La2Rh3AgSb4 in P-4m2 was studied in ML-r²SCAN, where its absorption of a small sphere in water (400 to 700 nm) equals 17.2 μm²/μm³.
Within ML-r²SCAN, Cu3SeO2 in Cmcm is found to have a unscreened plasma energy of free electrons of 2.57 eV.